Predictions of a model fitted to DFT for known or invented materials (not simulated directly).

With ML-r2SCAN+rVV10, we obtain for the (100) surface of Rb2MoS4 in Pnma (from the bulk band edges) an ionization potential (IP) of 5.32 eV.
Calculations on the (210) surface plane of orthorhombic BaCu2Te2 in Pnma, #62 (from the bulk band edges) with ML-r2SCAN+rVV10 yield an ionization potential (IP) of 3.95 eV.
With ML-r2SCAN+rVV10, we obtain for the (101) surface plane of monoclinic ZnN4H8Te in P21, #4 (from the bulk band edges) an ionization potential (IP) of 4.89 eV.
With ML-hybrid DFT (HSE06), we obtain for the (100) surface plane of tetragonal NdCdPO in P4/nmm, #129 (from the bulk band edges) (remark: 4f levels left out) an ionization potential (IP) of 4.22 eV.
With ML-hybrid DFT (HSE06), we obtain for the (100) surface plane of monoclinic Ag2HgSiS2Se2 in C2, #5 (from the bulk band edges) an ionization potential (IP) of 5.52 eV.
With ML-r2SCAN+rVV10, we obtain for the (12-1) surface of LaP2 in P21/c (from the bulk band edges) an ionization potential (IP) of 3.85 eV.
Calculations on the (201) surface plane of tetragonal Sr2Pb(AsO4)2 in P4/m, #83 (from the bulk band edges) with ML-hybrid DFT (HSE06) yield an ionization potential (IP) of 7.28 eV.
With ML-DFT (r2SCAN), we obtain for the (110) surface plane of orthorhombic Nd2UTe5 in Pnma, #62 (from the bulk band edges) (remark: 4f levels left out) an ionization potential (IP) of 4.73 eV.
With ML-r2SCAN+rVV10, we obtain for the (11-20) surface of CsErS2 in R-3m (from the bulk band edges) (remark: 4f levels left out) an ionization potential (IP) of 4.58 eV.
Calculations on the (010) surface plane of monoclinic C12Br8Cl2N4Ni in P21/c, #14 (from the bulk band edges) with ML-r2SCAN+rVV10 yield an ionization potential (IP) of 6.17 eV.
With ML-hybrid DFT (HSE06), we obtain for the (10-10) surface plane of hexagonal holmium(III) phosphate in P63mc, #186 (from the bulk band edges) (remark: 4f levels left out) an ionization potential (IP) of 8.75 eV.
Calculations on the (001) surface plane of orthorhombic gadolinium sesquitelluride in Fddd, #70 (from the bulk band edges) with ML-hybrid DFT (HSE06) yield an ionization potential (IP) of 5.17 eV.
With ML-r2SCAN+U, we obtain for the (010) surface plane of monoclinic Sr2Ni2BrF7 in P21/m, #11 (from the bulk band edges) an ionization potential (IP) of 6.99 eV.
With ML-DFT (r2SCAN), we obtain for the (10-110) surface plane of rhombohedral zinc titanium nitride in R-3m, #166 (from the bulk band edges) an ionization potential (IP) of 4.65 eV.
With ML-hybrid DFT (HSE06), we obtain for the (111) surface plane of monoclinic copper divanadate in C2/m, #12 (from the bulk band edges) an ionization potential (IP) of 8.38 eV.
With ML-DFT (r2SCAN), we obtain for the (001) surface plane of tetragonal calcium wolframate in I41/a, #88 (from the bulk band edges) an ionization potential (IP) of 7.94 eV.
Calculations on the (110) surface plane of tetragonal C6H5F in P43212, #96 (from the bulk band edges) with ML-hybrid DFT (HSE06) yield an ionization potential (IP) of 6.36 eV.
With ML-hybrid DFT (HSE06), we obtain for the (001) surface plane of triclinic Ag12InAl11Se12S12 in P1, #1 (from the bulk band edges) an ionization potential (IP) of 6.53 eV.
With ML-r2SCAN+U, we obtain for the (221) surface plane of orthorhombic Na2InMoF8 in Cmmm, #65 (from the bulk band edges) an ionization potential (IP) of 6.38 eV.
With ML-hybrid DFT (HSE06), we obtain for the (10-1) surface plane of monoclinic C7H8S3 in P21, #4 (from the bulk band edges) an ionization potential (IP) of 5.53 eV.
Calculations on the (001) surface plane of orthorhombic sulfate of potash in Fddd, #70 (from the bulk band edges) with ML-hybrid DFT (HSE06) yield an ionization potential (IP) of 7.42 eV.
With ML-hybrid DFT (HSE06), we obtain for the (41-50) surface of Sc3GaO6 in R-3 (from the bulk band edges) an ionization potential (IP) of 7.16 eV.
Calculations on the (10-11) surface plane of trigonal CsInMo2O8 in P-3m1, #164 (from the bulk band edges) with ML-DFT (r2SCAN) yield an ionization potential (IP) of 7.90 eV.
With ML-hybrid DFT (HSE06), we obtain for the (010) surface plane of monoclinic GaCuO(PO4) in P21/c, #14 (from the bulk band edges) an ionization potential (IP) of 9.03 eV.
Calculations on the (110) surface of MgZrGeO5 in P-1 (from the bulk band edges) with ML-DFT (r2SCAN) yield an ionization potential (IP) of 7.75 eV.
With ML-r2SCAN+rVV10, we obtain for the (101) surface plane of orthorhombic Fr2CdTe2 in Ibam, #72 (from the bulk band edges) an ionization potential (IP) of 4.17 eV.
Calculations on the (010) surface plane of orthorhombic ordered In0.5Al0.5Se in Ibam, #72 (from the bulk band edges) with ML-r2SCAN+rVV10 yield an ionization potential (IP) of 4.82 eV.
Calculations on the (001) surface plane of orthorhombic strontium difluoride in P212121, #19 (from the bulk band edges) with ML-DFT (r2SCAN) yield an ionization potential (IP) of 7.48 eV.
With ML-DFT (r2SCAN), we obtain for the (001) surface plane of monoclinic Sc2MoO5 in C2/m, #12 (from the bulk band edges) an ionization potential (IP) of 5.01 eV.
With ML-hybrid DFT (HSE06), we obtain for the (10-12) surface plane of hexagonal zinc orthogermanate in P63/mmc, #194 (from the bulk band edges) an ionization potential (IP) of 8.17 eV.
With ML-r2SCAN+U, we obtain for the (110) surface plane of tetragonal MgMn4O8 in P-4, #81 (from the bulk band edges) an ionization potential (IP) of 6.10 eV.
With ML-r2SCAN+U+rVV10, we obtain for the (20-1) surface plane of monoclinic MnHf2S4·2H2O in C2/c, #15 (from the bulk band edges) an ionization potential (IP) of 5.77 eV.